Predictions of a model fitted to DFT for known or invented materials:

Within ML-DFT-r2SCAN, Te8Hg2S in Immm, orthorhombic is found to have an imaginary part of the interband dielectric function at 0.5 eV of 66.
SrMgPdGe2 in I-4m2, tetragonal was studied in ML-DFT-r2SCAN, where its imaginary part of the interband dielectric function at 0.5 eV equals 24.5.
Within ML-DFT-r2SCAN, NZrRh2 in P4/mmm is found to have an imaginary part of the interband dielectric function at 0.5 eV of 32.6.
CaPt7Ge2 in R3m, rhombohedral was studied in ML-DFT-r2SCAN, where its imaginary part of the interband dielectric function at 0.5 eV equals 76.
Within ML-DFT-r2SCAN, Be2Al7Co4Pd5 in Cmmm, orthorhombic is found to have an imaginary part of the interband dielectric function at 0.5 eV of 50.
Ho6Pt5Al in Cmmm, orthorhombic was studied in ML-DFT-r2SCAN, where its imaginary part of the interband dielectric function at 0.5 eV equals 90.
ScNi5Ga2 in I4/mmm, tetragonal was studied in ML-DFT-r2SCAN, where its imaginary part of the interband dielectric function at 0.5 eV equals 38.2.
Within ML-DFT-r2SCAN, ThRh in Cmcm is found to have an imaginary part of the interband dielectric function at 0.5 eV of 30.9.
Ce2Pt4AlSn3 in P-4m2, tetragonal was studied in ML-DFT-r2SCAN, where its imaginary part of the interband dielectric function at 0.5 eV equals 76.
V5CP2 in Pbam, orthorhombic was studied in ML-DFT-r2SCAN, where its imaginary part of the interband dielectric function at 0.5 eV equals 86.
Nb2SbFe in Fm-3m, cubic was studied in ML-DFT-r2SCAN, where its imaginary part of the interband dielectric function at 0.5 eV equals 57.
Ca2La4Al4Zn3Au8N in P-4m2, tetragonal was studied in ML-DFT-r2SCAN, where its imaginary part of the interband dielectric function at 0.5 eV equals 91.